Estimates for ideal, clean interfaces

orthorhombic ScGe(001) grown on wurtz-kesterite Ag2ZnSiS4(010) | ML-estimated r2SCAN+rVV10 (remark: this method failed a lab check: work of separation) | interfacial work of separation: 1 J m⁻²
MAX-phase Zr2InN(0001) grown on cubic LuPd(110) | ML-estimated r2SCAN+rVV10 | interfacial work of separation: 3 J m⁻²
C15 MgCu2(100) grown on monoclinic ScTaO4(010) | ML-estimated r2SCAN+rVV10 (remark: this method failed a lab check: work of separation) | interfacial work of separation: 1.5 J m⁻²
Fm-3m LuS(100) on Im-3m Nb(100) | ML-estimated r2SCAN+rVV10 | interfacial work of separation: 2.2 J m⁻²
hexagonal NbB2(0001) grown on cubic NiAl(111) | ML-estimated r2SCAN+rVV10 | interfacial work of separation: 4.6 J m⁻²
cubic KMnF3(100) grown on cubic CdS(100) | ML-estimated r2SCAN+rVV10 | interfacial work of separation: 0.9 J m⁻²
CsCl-type HoHg(111) grown on cubic PbSe(100) | ML-estimated r2SCAN+rVV10 (remark: this method failed a lab check: work of separation) | interfacial work of separation: 1.8 J m⁻²
cubic CdS(100) grown on hexagonal YCuO2(11-20) | ML-estimated r2SCAN+rVV10 | interfacial work of separation: 1 J m⁻²
cubic CoAl2O4(100) grown on cubic KTaO3(110) | ML-estimated r2SCAN+rVV10 | interfacial work of separation: 2.4 J m⁻²
P4/mmm CuAu(101) on Pa-3 MgSe2(110) | ML-estimated r2SCAN+rVV10 (remark: this method failed a lab check: work of separation) | interfacial work of separation: 1.2 J m⁻²
orthorhombic Y3TaO7(110) grown on trigonal SnS2(0001) | ML-estimated r2SCAN+rVV10 | interfacial work of separation: 0.5 J m⁻²
Fm-3m Ca(111) on Im-3m Mo(110) | ML-estimated r2SCAN+rVV10 | interfacial work of separation: 2.4 J m⁻²
tetragonal PbTiO3(210) grown on β-YSF(10-10) | ML-estimated r2SCAN+rVV10 | interfacial work of separation: 1.1 J m⁻²
P4/mmm CoPt(101) on Fd-3m Si(100) | ML-estimated r2SCAN+rVV10 (remark: this method failed a lab check: work of separation) | interfacial work of separation: 3.3 J m⁻²
hcp Er(0001) grown on orthorhombic BaBr2(001) | ML-estimated r2SCAN+rVV10 (remark: this method failed a lab check: work of separation) | interfacial work of separation: 0.7 J m⁻²
Cu3Au(111)/NaF(001) (rock salt structure) stack | ML-estimated r2SCAN+rVV10 (remark: this method failed a lab check: a work of adhesion's change between two substrates) | interfacial work of separation: 0.4 J m⁻²